# Values estimated by a neural network for materials that may not exist (not simulated directly)

| formula | theory | shortest distance across [Å] |
|---|---|---|
| CuAlS₂(110) [I4̄2d]/MgO(100) [Fm3̄m] interface | ML-r2SCAN+rVV10 | 1.80 |
| Fm-3m Ag(100) on Pm-3n V3Sb(100) | ML-r2SCAN+rVV10 | 2.61 |
| Al(110) [Fm3̄m]/SrMg₂Bi₂(0001) [P3̄m1] interface | ML-r2SCAN+rVV10 | 2.77 |
| P-3m1 CaMg2As2(0001) on R-3m Ba3V2O8(0001) | ML-r2SCAN+rVV10 | 2.08 |
| LaPt₂(110) [Fd3̄m]/Ba₃P₄(110) [Fdd2] interface | ML-r2SCAN+rVV10 | 2.38 |
| Ca(100) [Fm3̄m]/Mo₂B(001) [I4/mcm] interface | ML-r2SCAN+rVV10 | 2.93 |
| Fm-3m GeTe(100) on P63/mmc SrAgP(10-10) | ML-r2SCAN+rVV10 | 2.45 |
| SrSn(111) [Cmcm]/MoB(001) [I4₁/amd] interface | ML-r2SCAN+rVV10 | 2.49 |
| NiAl(110) [Pm3̄m]/LaCuO₂(011̄2) [R3̄m] interface | ML-r2SCAN+rVV10 | 1.82 |
| PdF₄(100) [Fdd2]/TiGe₂(111) [Fddd] interface | ML-r2SCAN+rVV10 | 1.75 |
| MgCl₂(0001) [P3̄m1]/NiS(112̄0) [R3m] interface | ML-r2SCAN+rVV10 | 3.37 |
| MgTe₂(110) [Pa3̄]/Ni(111) [Fm3̄m] interface | ML-r2SCAN+rVV10 | 2.42 |
| InGaO₃(101̄2) [P6₃/mmc]/Na₂O(111) [Fm3̄m] interface | ML-r2SCAN+rVV10 | 2.05 |
| Fd-3m MgCu2(100) on I4/mmm Sr4As2O(001) | ML-r2SCAN+rVV10 | 2.49 |
| BiOBr(001) [P4/nmm]/PdCoO₂(011̄2) [R3̄m] interface | ML-r2SCAN+rVV10 | 2.77 |
| 6H SiC(0001)B on P-3m1 SnS2(0001) | ML-r2SCAN+rVV10 | 1.98 |